None of the values below was calculated or measured; each is a machine-learned estimate of what the named method would yield. Some random noise has been added.

The ML-predicted HSE06 functional places the binding energy for a single Nb atom replacing Si next to Nb substituting for Si in Si2N2O (Cmc21) (remark: all defects neutral) at 1.4 eV.
ML-predicted HSE06 predicts the pair binding strength (energy by which the neutral pair lies below its separate neutral constituents) for a pair of adjacent defects in bulk 2H-WS2 comprising the Mo interstitial and an empty W lattice site to be about 6.86 eV.
The pair dissociation energy (energy needed to split the neutral pair into isolated neutral defects) for the first-neighbour pair formed by a single Cd atom replacing Hf and one F atom in an interstitial position in HfSiO4, according to ML-predicted HSE06, is 1.5 eV.
The pair binding energy (energy of the isolated neutral defects minus that of the neutral pair) for an interstitial Ni atom directly beside Nb at a site normally held by Ge in rutile GeO2, according to ML-predicted HSE06, is 0.64 eV.
For the Co interstitial and an extra Ag atom between lattice sites in adjacent positions in the 4H-SiC lattice, the ML-predicted HSE06 pair binding energy (neutral charge states, negative if unbound) is 1.6 eV.
The table lists the ML-predicted HSE06 pair binding energy (energy of the isolated neutral defects minus that of the neutral pair) for α-Al2O3 with Cu substituting for Al sitting right next to the V_O defect as 5.62 eV.
In the case of H occupying one O site as a nearest neighbour of the Ni_Ti substitutional defect in TiO2 (P42/mnm), the pair stabilization energy (energy saved by combining two neutral defects into a neutral complex) from ML-predicted HSE06 is 1.5 eV.
What does ML-predicted HSE06 give for the defect binding energy (pair and separate parts all uncharged, positive means bound) of a defect pair in SrTiO3 with Te at a site normally held by O next to one Ta atom in an interstitial position? 1.0 eV.
Going by ML-predicted HSE06, the neutral binding energy (referenced to the two isolated neutral defects, positive if pairing is favoured) for the Zn_i defect immediately neighbouring a single Co interstitial in GeO2 (P42/mnm) should be about -0.3 eV.
The short answer is that the ML-predicted HSE06 binding energy (neutral pair relative to its separate neutral parts, positive if bound) for a single H atom replacing O as a nearest neighbour of substitutional Cl on the O site in rutile TiO2 is 1.65 eV.
For an adsorbed Ni atom and an adsorbed Zr atom in adjacent positions in the monolayer WS2 lattice, the binding energy (cost of moving the two defects far apart, all species neutral) expected from ML-predicted HSE06 is about 2.98 eV.
Checked the ML-predicted HSE06 pair dissociation energy (energy needed to split the neutral pair into isolated neutral defects) for Bi on the O sublattice and the Te-on-O substitution in adjacent positions in the In2O3 (Ia-3) lattice and got 0.7 eV.
Here the neutral-pair binding energy for substitutional Ta on the Zn site immediately neighbouring an interstitial Hf atom in zinc-blende ZnTe is given by ML-predicted HSE06 as 1.5 eV.
